| formula | functional | remark | estimated E_g (Tauc) [eV] |
|---|---|---|---|
| glassy Sn0.81W0.11Ge0.08O2.11 | ML-r2SCAN with HSE06's shift | a learned potential made the glass; this method failed a lab check | 2.91 |
| glassy BaO-SiO2-Al2O3 (45.2 mol% SiO2 and 7.5 mol% Al2O3, balance BaO) | ML-r2SCAN with HSE06's shift | a learned potential made the glass; this method failed a lab check | 5.82 |
| amorphous Ta16S53Te31 | ML-r2SCAN with HSE06's shift | a learned potential made the glass; this method failed a lab check | 1.04 |
| glassy P2O5-SiO2-WO3 (27.7 mol% WO3 and 25.8 mol% P2O5, balance SiO2) | ML-r2SCAN with HSE06's shift | a learned potential made the glass; this method failed a lab check | 4.35 |
| glassy B2O3-P2O5-SiO2-Al2O3 (27.6 mol% SiO2, 22.4 mol% P2O5 and 12.1 mol% Al2O3, balance B2O3) | ML-r2SCAN with HSE06's shift | a learned potential made the glass; this method failed a lab check | 7.70 |
| glassy Ge0.89Zr0.11O2 | ML-r2SCAN with HSE06's shift | a learned potential made the glass; this method failed a lab check | 5.01 |
| amorphous Y51Nb28Zr21 oxide | ML-r2SCAN with HSE06's shift | a learned potential made the glass; this method failed a lab check | 4.55 |
| amorphous Al74Zr26 oxide | ML-r2SCAN with HSE06's shift | a learned potential made the glass; this method failed a lab check | 5.54 |